At the ML-DFT (r2SCAN) level, hexagonal LaMn2 (P6_3/mmc) shows a plasma frequency of 2.0 eV.
At the ML-DFT (r2SCAN) level, trigonal As7BaSc4Te2V9 (P-3m1) shows a plasma frequency of 1.7 eV.
According to ML-DFT (r2SCAN), orthorhombic Ca6Ga21Ir5Rh7 (Cmc2_1) has a plasma frequency of 2.6 eV.
According to ML-r²SCAN+rVV10, orthorhombic Au4Bi4Ca3 (Immm) has a plasma frequency of 3.3 eV.
According to ML-DFT (r2SCAN), hexagonal P7Rh12Sc2 (P-6) has a plasma frequency of 1.8 eV.
According to ML-r²SCAN, from the Fermi surface, cubic MnMo (Pm-3m) has a mean plasma frequency of 6.1 eV.
According to ML-DFT (r2SCAN), tetragonal Hf3Sn2 (P4/mbm) has a plasma frequency of 3.2 eV.
According to ML-DFT (r2SCAN), orthorhombic CdMo5Ta6 (Cmmm) has a plasma frequency of 4.2 eV.
At the ML-DFT (r2SCAN) level, monoclinic Pt2Si2Zn (C2/m) shows a plasma frequency of 4.6 eV.
At the ML-DFT (r2SCAN) level, orthorhombic Ca3Ga4Mo4 (Immm) shows a plasma frequency of 2.9 eV.
At the ML-DFT (r2SCAN) level, CaAgGa (P-6m2) shows a plasma frequency of 5.6 eV.
According to ML-r²SCAN+rVV10, tetragonal La2NNbY (P4/mmm) has a plasma frequency of 3.5 eV.
According to ML-DFT (r2SCAN), orthorhombic Ba3Pt5SrZr3 (Immm) has a plasma frequency of 2.6 eV.
According to ML-DFT (r2SCAN), tetragonal FeIr4MgSi5Zr3 (P4mm) has a plasma frequency of 2.6 eV.
At the ML-DFT (r2SCAN) level, tetragonal Ag9Pd2Y (I4_1/amd) shows a plasma frequency of 4.5 eV.
According to ML-DFT (r2SCAN), monoclinic Ba4Fe4Ga2Pd15Pt (C2/m) has a plasma frequency of 2.3 eV.
At the ML-DFT (r2SCAN) level, Ba10Mn4Si4B3Ir2 (I4/mcm) shows a plasma frequency of 1.2 eV.
According to ML-DFT (r2SCAN), monoclinic Al3As3Ca2Sc4 (C2/c) has a plasma frequency of 2.0 eV.
At the ML-r²SCAN+rVV10 level, orthorhombic CaIrMg (Imm2) shows a plasma frequency of 3.7 eV.
At the ML-DFT (r2SCAN) level, MoPd4Rh (Pmmm) shows a plasma frequency of 5.1 eV.
At the ML-DFT (r2SCAN) level, orthorhombic AgSiY2 (Amm2) shows a plasma frequency of 2.6 eV.
According to ML-DFT (r2SCAN), rhombohedral La2PtSr (R3m) has a plasma frequency of 2.1 eV.
At the ML-DFT (r2SCAN) level, tetragonal CuPdTiZn (I-4m2) shows a plasma frequency of 2.9 eV.
At the ML-DFT (r2SCAN) level, tetragonal MoPd2Pt (P4mm) shows a plasma frequency of 6.4 eV.